## Sr2BN2F (Pnma, #62), Si(F) defect, under the most favorable growth conditions for the defect
ML-r2SCAN with HSE06 band edges results
remark: further charges may be stable
defect formation energy at mid-gap: 2.9 eV

## Hg3CdTe4 (P-43m), interstitial Cl
an ML model of the study of a defect (r2SCAN+rVV10, against HSE06's band edges) results
remark: further charges may be stable
defect formation energy at mid-gap under the most favorable growth conditions: 1.3 eV

## Ga2Te3 (Cc, #9), Si(Ga) defect, under the most favorable growth conditions for the defect
ML-r2SCAN+rVV10 with HSE06 band edges results
remark: further charges may be stable
defect formation energy at mid-gap: 0.9 eV

## α-BaSn(PO4)2, K(Ba) defect, under the most favorable growth conditions for the defect
ML-r2SCAN with HSE06 band edges results
remark: further charges may be stable
defect formation energy at mid-gap: -0.2 eV

## Ba3FeSi21As32 (P2/m, #10), Ba(i) defect, under the most favorable growth conditions for the defect
ML-r2SCAN with HSE06 band edges results
remark: further charges may be stable
defect formation energy at mid-gap: 3.8 eV

## Ge5As5P16 (P-1, #2), Ni(i) defect
an ML model of the study of a defect (r2SCAN+rVV10, against HSE06's band edges) results
remark: further charges may be stable
defect formation energy at mid-gap under the most favorable growth conditions: 1.2 eV

## Bi4Ti3O12 (Pc, #7), N(O) defect, under the most favorable growth conditions for the defect
ML-r2SCAN with HSE06 band edges results
remark: further charges may be stable
defect formation energy at mid-gap: 2.9 eV

## BiSbTe3 (Pnma, #62), Sb(Bi) defect, under the most favorable growth conditions for the defect
ML-r2SCAN+rVV10 with HSE06 band edges results
remark: further charges may be stable
defect formation energy at mid-gap: 0.0 eV